Predictions of a model fitted to DFT for materials that may not exist (not calculations).

Ba3AlSb6Rh2 (space group R-3m) / ML-r²SCAN+rVV10 / plasmonic figure of merit −ε′/ε″ at 633 nm 0.0
InY2Zn6 (space group No. 164) / ML-r²SCAN / plasmonic figure of merit −ε′/ε″ at 633 nm 0.5
Ge8LaNi4 (space group No. 139) / ML-r²SCAN / plasmonic figure of merit −ε′/ε″ at 633 nm 0.2
BiS4Sb2 (space group No. 166) / ML-r²SCAN / plasmonic figure of merit −ε′/ε″ at 633 nm 0.0
Cr2IrZn6 (space group No. 164) / ML-r²SCAN / plasmonic figure of merit −ε′/ε″ at 633 nm 0.1
AuCu3Ga10Mg2Rh3V3 (space group No. 38) / ML-r²SCAN / plasmonic figure of merit −ε′/ε″ at 633 nm 0.0
AlNi2Sc (space group No. 194) / ML-r²SCAN / plasmonic figure of merit −ε′/ε″ at 633 nm 0.3
CaNi4Si2Sr (space group No. 187) / ML-r²SCAN / plasmonic figure of merit −ε′/ε″ at 633 nm 0.1